K₂NaSrCaLu₃Mn₄O₁₆ (P1, triclinic)
functional: ML-HSE
predicted bandgap energy: 1.97 eV